Rough figures, taken from calculations and perturbed at random.

Method: approximate r2SCAN; property: energy relative to the main interface site (in place of Si, in the first atomic layer of Si); structure: Te in place of Ge or Si at the interface of Si0.5Ge0.5 on Si(001) (1.69×10¹⁴ per cm²) (remark: the alloy is an ordered stand-in); value: about 0.15 eV.
Here the energy relative to the main interface site (in place of In, in the first atomic layer of InP) for interfacial Sn occupying Al or In lattice sites in the In0.5Al0.5As/InP(001) heterostructure (incorporated dose: 1.43x10^14 at/cm2) is given by approximate r2SCAN as about 0.10 eV.
Approximate r2SCAN predicts the energy relative to the main interface site (in place of Ge, in the interior of Si0.75Ge0.25) for substitutional Zn on Ge or Si sites at the Si/Si0.75Ge0.25(001) heterointerface (incorporated dose: 1.66x10^14 at/cm2) (remark: the alloy is an ordered stand-in) to be about 0.11 eV.
For interstitial copper at the interface of GaP grown on (001)-oriented silicon (incorporated dose: 1.69x10^14 at/cm2), the energy relative to the main interface site (as an interstitial, in the interface) at the approximate HSE06 level of theory is about 0.00 eV.
Turning to Te in place of As or P at the interface of In0.5Ga0.5As on InP(001) (1.43×10¹⁴ per cm²), the approximate HSE06 energy relative to the main interface site (in place of As, in the first atomic layer of In0.5Ga0.5As) amounts to 0.0 eV.
The table lists the approximate r2SCAN energy relative to the main interface site (in place of P, in the sixth atomic layer of InP) for interfacial S occupying As or P lattice sites in the In0.5Al0.5As/InP(001) heterostructure (incorporated dose: 1.43x10^14 at/cm2) as about 0.0 eV.
Evaluating the energy relative to the main interface site (in place of N, in the sixth atomic layer of GaN) for substitutional P on the N site at the AlN/GaN(0001) interface (incorporated dose: 2.85x10^14 at/cm2) with approximate r2SCAN gives about -0.03 eV.
In the approximate r2SCAN description of Pb in place of Ge or Si at the interface of Si0.5Ge0.5 on Ge(001) (1.55×10¹⁴ per cm²) (remark: the alloy is an ordered stand-in), the energy relative to the main interface site (in place of Ge, in the interior of Ge) is about 0.06 eV.
Checked the approximate r2SCAN energy relative to the main interface site (in place of As, in the first atomic layer of In0.5Al0.5As) for interfacial N occupying As or P lattice sites in the In0.5Al0.5As/InP(001) heterostructure (incorporated dose: 1.43x10^14 at/cm2) and got -0.05 eV.
We consider an interfacial Si impurity occupying the Al, Ga or In site in the In0.5Al0.5P-on-In0.5Ga0.5P(001) heterostructure (incorporated dose: 1.55x10^14 at/cm2), for which the approximate r2SCAN energy relative to the main interface site (in place of In, in the fourth atomic layer of In0.5Ga0.5P) is about 0.04 eV.
For Sb in place of Ge or Si at the interface of Si0.5Ge0.5 on Si(001) (1.69×10¹⁴ per cm²) (remark: the alloy is an ordered stand-in), approximate HSE06 gives the energy relative to the main interface site (in place of Si, in the first atomic layer of Si) as about 0.06 eV.
At the approximate HSE06 level, the energy relative to the main interface site (in place of Ga, in the interior of GaAs) for interfacial Fe occupying Ga or In lattice sites in the In0.25Ga0.75As/GaAs(001) heterostructure (incorporated dose: 1.56x10^14 at/cm2) is 0.10 eV.
Based on approximate HSE06, the energy relative to the main interface site (as an interstitial, in the interior of Ge) for interstitial Cu at the Ge/Si(110) interface (incorporated dose: 1.59x10^14 at/cm2) (remark: another sort of site lies lower) is estimated at 0.3 eV.
Approximate HSE06 | Mg in place of Al, Ga or In at the interface of In0.5Al0.5P on In0.5Ga0.5P(001) (1.55×10¹⁴ per cm²) | energy relative to the main interface site (in place of Ga, in the fourth atomic layer of In0.5Ga0.5P) | -0.03 eV
Our approximate r2SCAN estimate of the energy relative to the main interface site (in place of Ge, in the interior of Si0.5Ge0.5) for interstitial bromine at the interface of Si0.5Ge0.5 grown on (111)-oriented silicon (incorporated dose: 1.95x10^14 at/cm2) (remark: another sort of site lies lower; the alloy is an ordered stand-in) is about -0.99 eV.
The approximate HSE06 prediction for the energy relative to the main interface site (in place of Si, in the second atomic layer of Si0.75Ge0.25) of substitutional In on Ge or Si sites at the Si/Si0.75Ge0.25(001) heterointerface (incorporated dose: 1.66x10^14 at/cm2) (remark: the alloy is an ordered stand-in) is -0.03 eV.
In the case of B in place of Ge or Si at the interface of Ge on Si(110) (1.59×10¹⁴ per cm²), the energy relative to the main interface site (in place of Si, in the first atomic layer of Si) from approximate r2SCAN is 0.10 eV.
